Surrogate-model predictions (not simulated directly)

Crystal; Symmetry; System; Method; Result
barite-type CrBaO₄; -; at 300 K; ML-DFT (r2SCAN); κ_lat without phonon-isotope scattering 0.85 W m⁻¹ K⁻¹
V₂Cd₂O₇; No. 15; at 300 K; ML-DFT (r2SCAN); κ_lat without phonon-isotope scattering 1.54 W m⁻¹ K⁻¹
LiBrF6; C2/m; at 300 K; ML-r²SCAN+rVV10; κ_lat without phonon-isotope scattering 1.54 W m⁻¹ K⁻¹
WY₂O₆; No. 136; -; ML-DFT (r2SCAN); lattice contribution to the thermal conductivity at 300 K (directional average, single isotope per element, r2SCAN + BTE) 7.3 W m⁻¹ K⁻¹
Ag₈Na₇KO₈; No. 139; -; ML-DFT (r2SCAN); lattice contribution to the thermal conductivity at 300 K (directional average, single isotope per element, r2SCAN + BTE) 1.69 W m⁻¹ K⁻¹
AcCN₂F; No. 63; at 300 K; ML-DFT (r2SCAN); κ_lat without phonon-isotope scattering 3.5 W m⁻¹ K⁻¹
MgTb₂GeO₆; No. 148; -; ML-DFT (r2SCAN); lattice contribution to the thermal conductivity at 300 K (directional average, single isotope per element, r2SCAN + BTE) 3.00 W m⁻¹ K⁻¹
Gd3Li3Sb4; I-43d; at 300 K; ML-DFT (r2SCAN); κ_lat without phonon-isotope scattering 2.77 W m⁻¹ K⁻¹
Sr₃CaSi₂; No. 26; at 300 K; ML-DFT (r2SCAN); κ_lat without phonon-isotope scattering 1.36 W m⁻¹ K⁻¹
TeCrScO6; P42nm; at 300 K; ML-r²SCAN+U; κ_lat without phonon-isotope scattering 23.2 W m⁻¹ K⁻¹
Ge5As3P6Pt3Au3Se3; Cc; temperature: 300; ML-DFT (r2SCAN); lattice contribution to the thermal conductivity at 300 K (directional average, single isotope per element, r2SCAN + BTE) 1.61 W m⁻¹ K⁻¹
MgCa₃O₄; No. 221; at 300 K; ML-DFT (r2SCAN); κ_lat without phonon-isotope scattering 8.2 W m⁻¹ K⁻¹
AlCaRbP₂; No. 10; temperature: 300; ML-DFT (r2SCAN); lattice contribution to the thermal conductivity at 300 K (directional average, single isotope per element, r2SCAN + BTE) 3.5 W m⁻¹ K⁻¹
CoAgPO₄; No. 2; at 300 K; ML-r²SCAN+U; κ_lat without phonon-isotope scattering 1.31 W m⁻¹ K⁻¹
Ca3ZrSi2O9; P21/c; temperature: 300; ML-DFT (r2SCAN); lattice contribution to the thermal conductivity at 300 K (directional average, single isotope per element, r2SCAN + BTE) 2.22 W m⁻¹ K⁻¹
NiSiAsP; No. 24; -; ML-r²SCAN+rVV10; lattice contribution to the thermal conductivity at 300 K (directional average, single isotope per element, r2SCAN + BTE) 16.4 W m⁻¹ K⁻¹